Estimates, from a fitted model

ML-estimated forbidden gap [eV]:
SrFe0.2Ni0.8O3 | 0.9
Pb0.9Sr0.1BiO2Br (I4/mmm) | 2.5
Zn2Mo6IrO12 | 1.2
V3Bi(PbS4)3 | 1.1
GaP0.2Sb0.8 | 0.9
Sr3Sb1.06Br0.873Cl0.097O0.05 | 1.0
SrZr0.02Ti0.98O3 | 3.2
orthorhombic Sb1.98B0.02S3 (Pnma) | 1.7
tetragonal Tb0.56Lu0.44VO4 (I4_1/amd) | 3.6
SiO0.1I2.9 | 3.3
Ga0.9Hg0.1Sb0.99Te0.01 | 0.55
CsGdTe4 | 1.0
Cs2Ca2Be3Cl12 | 7.6
Ba2H3F | 3.2
rhombohedral B3.88Ga0.12Te (R-3m) | 2.3
Zn1.4Mn1.6O4 | 1.9
CdCuAgSnS4 | 1.4
K2SnAu1.92As0.08S4 | 2.7
Ag0.1Cs0.9B3O5 | 4.7
K0.81Na0.19Rh2F7 | 2.6
Na2ZnS2 | 3.6
Sr0.92Zn0.08GaSnH | 0.60
Co0.1Cr1.9O3 | 3.0
K6Ge2O7 | 4.5
Li2SiHgO4 | 3.7
Ba2GdAlTe5 | 1.5
Cu2PO3(AsO4) (Cm) | 3.1
Sn0.87Cu0.13S2 | 1.5
GaSbTe0.03 | 0.70
CaVNO2 | 1.9
Tl4AlInS9 | 2.0
Ga1.9Cu0.1Se2.9 | 2.0